Values estimated by a neural network for known or invented materials

ML-r²SCAN run on Ni3Ge on top of Ge(100) finished: interfacial energy = 0.95 J m-2
ML-r²SCAN+rVV10 with HSE06 band edges run on Cd3NiTe4 (space group P-43m), Hg_Ni, defect formation energy minimized over growth conditions (remark: further charges may be stable) finished: defect formation energy with E_F halfway between the VBM and CBM = 0.21 eV
ML-r²SCAN+rVV10 run on V(110)/TiAl-terminated Ti3AlC(111) stack (remark: this method failed a lab check) finished: W_sep = 4.99 J m-2
ML-r²SCAN+rVV10 run on monolayer arsenene on a Mo(100) electrode finished: unrelaxed work of adhesion = 4.85 J m-2
ML-PBE0 run on Tl2Si2O7 (space group C2/m) finished: predicted energy gap = 3.56 eV
ML-HSE06 run on Ba2BiInS5 (space group Cmc21) finished: predicted energy gap = 2.32 eV
ML-r²SCAN run on TiNiP (space group Pnma) finished: ΔE_f = -1.11 eV per atom
ML-r²SCAN+rVV10 run on RbLiGeSe3 (space group P21/m) finished: hole effective mass = 1.21 mₑ
ML-r²SCAN+rVV10 run on amorphous Te0.68Ge0.18Sb0.14 (remark: a learned potential made the glass) finished: ΔE_f = 0.05 eV per atom
ML-r²SCAN+rVV10 run on Rh2ZnAs (space group P21) finished: ΔE_f = -0.43 eV per atom
ML-r²SCAN and r²SCAN+rVV10 run on Sr7Ge5Sb4Te6 (space group R3m) finished: ε_s = 22.0
ML-r²SCAN run on Sc on CdTe(001) finished: interfacial energy = -1.21 J m-2
ML-r²SCAN+rVV10 with HSE06 band edges run on F-43m ZnSe(100)/C2/c BiVO4(010) junction finished: valence band offset of ZnSe with respect to BiVO4 = 2.08 eV
ML-r²SCAN run on amorphous Fe72W20Zr8 (remark: a learned potential made the glass) finished: mass density (ρ) = 10.38 g/cm3
ML-r²SCAN run on Na2CeHgS4 (space group P2/m) finished: electron effective mass m* = 25.7 mₑ
ML-r²SCAN run on BiGaO3 (space group P1) finished: ΔE_f = -1.66 eV per atom
ML-r²SCAN run on Ti3Nb4C5 (space group R-3m) finished: bulk modulus K = 230 GPa
ML-r²SCAN+rVV10 with HSE06 band edges run on monolayer Bi2Se3 on a TiS2 electrode (remark: this method failed a lab check) finished: n-type Schottky barrier = 0.35 eV
an ML model of a learned potential run on amorphous Mg0.78Al0.2Si0.02O1.12 finished: mass density (ρ) = 2.91 g/cm3
ML-HSE06 run on CuCo4InS8 (space group F-43m) finished: predicted energy gap = 1.62 eV
ML-r²SCAN run on Li4GaAl3O8 (space group R-3m) (remark: without LO-TO splitting) finished: top zone-centre optical mode = 725 1/cm
ML-HSE06 run on Rb2CuAs (space group Cmcm), (010) surface, from the bulk band edges finished: ionization potential = 2.00 eV
ML-r²SCAN+rVV10 run on amorphous La oxynitride with 52% N (remark: a learned potential made the glass) finished: mass density (ρ) = 6.03 g/cm3
ML-r²SCAN run on SrSc2SiO6(010) surface (space group P21/c) finished: surface energy σ = 1.07 J m-2
ML-r²SCAN+U and HSE06 run on BaMnF4 (space group P21/c) finished: ε_s = 10.7
an ML model of a learned potential run on amorphous S0.51Se0.29Si0.13Ge0.07 finished: mass density (ρ) = 2.54 g/cm3
ML-r²SCAN+rVV10 run on C7H14AgF3O3S4Si (space group P21) finished: hole effective mass = 5.6 mₑ
ML-r²SCAN+U run on Na4Ag2O (space group P4/nmm), Na/O site exchange, charge: 0 finished: formation energy of a close antisite pair = 3.79 eV
ML-r²SCAN run on amorphous In0.63Te0.26Ga0.06Al0.05O1.63 (remark: a learned potential made the glass) finished: total dielectric constant (electronic + ionic) = 16.0
ML-r²SCAN+rVV10 run on monolayer HfSe2 on Cu(111) finished: unrelaxed work of adhesion = 0.88 J m-2
ML-r²SCAN run on Ti4AlC2 (space group P63/mmc), v_C⁰, at the C-rich extreme finished: formation energy E_f = 3.19 eV
ML-r²SCAN+rVV10 run on Hg3S2Cl2 (space group I213) finished: hole effective mass = 3.5 mₑ